Estimated by a model fitted to DFT

Fm-3m ThN(100) on Pnma GdGaO3(001) by surrogate r2SCAN+rVV10 (remark: this method failed a lab check: work of separation) => work of separation 2.09 J m⁻²
V3Si(100)/Ba3P14(010) by surrogate r2SCAN+rVV10 (remark: this method failed a lab check: work of separation) => work of separation 2.3 J m⁻²
cubic SrZrO3(110)/BaSrTi2O6(100) [perovskite (110)] by surrogate r2SCAN+rVV10 => work of separation 2.9 J m⁻²
Pnnm Pd2B(010) on Fm-3m TaC(100) by surrogate r2SCAN+rVV10 => work of separation 2.25 J m⁻²
AlB2(10-12)/TbHg(110) by surrogate r2SCAN+rVV10 => work of separation 2.63 J m⁻²
TiW(111) [bcc (111)]/LuIr2(111) by surrogate r2SCAN+rVV10 => work of separation 4.96 J m⁻²
TiN(100)/Mo2C(101) by surrogate r2SCAN+rVV10 => work of separation 3.32 J m⁻²
tetragonal YSi2(101)/Sc5Ge3(10-10) by surrogate r2SCAN+rVV10 => work of separation 2.48 J m⁻²
Pt(111) coating on NiSi(210) (MnP structure) by surrogate r2SCAN+rVV10 (remark: this method has passed no lab check, and failed one on pairs that react) => work of separation 3.96 J m⁻²
bcc W(110)/Sr2B2O5(001) by surrogate r2SCAN+rVV10 (remark: this method failed a lab check: work of separation) => work of separation 1.21 J m⁻²
Pm-3m VTc(100) on P-421m BaS3(001) by surrogate r2SCAN+rVV10 (remark: this method failed a lab check: work of separation) => work of separation 3.68 J m⁻²
KF(100)/Al2TiO5(010) by surrogate r2SCAN+rVV10 => work of separation 0.9 J m⁻²
V3S(110)/δ-NbN(100) by surrogate r2SCAN+rVV10 => work of separation 3.79 J m⁻²
NiCl2(0001)/BaF2(111) by surrogate r2SCAN+rVV10 => work of separation 0.25 J m⁻²
Pd(110)/Cu15Si4(110) by surrogate r2SCAN+rVV10 => work of separation 4.07 J m⁻²
P4/mmm TaRu(101) on Pbcn W2C(010) by surrogate r2SCAN+rVV10 => work of separation 5.03 J m⁻²
Rh2P(100)/SrBr2(001) by surrogate r2SCAN+rVV10 (remark: this method failed a lab check: work of separation) => work of separation 0.94 J m⁻²
Fm-3m Cu(100) on P4/mmm MnPt(001) by surrogate r2SCAN+rVV10 => work of separation 3.46 J m⁻²
Pt6Si5(001)/MgTe2O5(010) by surrogate r2SCAN+rVV10 (remark: this method failed a lab check: work of separation) => work of separation 1.25 J m⁻²
cubic CuI(110)/YAlO3(001) by surrogate r2SCAN+rVV10 => work of separation 0.59 J m⁻²
monoclinic Ga2O3(100)/RbCl(100) by surrogate r2SCAN+rVV10 => work of separation 0.33 J m⁻²
CuAu3(110)/HoTe(100) by surrogate r2SCAN+rVV10 => work of separation 1.96 J m⁻²
LaRu2(100)/YScO3(100) by surrogate r2SCAN+rVV10 (remark: this method failed a lab check: work of separation) => work of separation 1.71 J m⁻²
K(110) coating on ReB2(11−20) (rhenium diboride structure) by surrogate r2SCAN+rVV10 (remark: this method has passed no lab check, and failed one on pairs that react) => work of separation 1.44 J m⁻²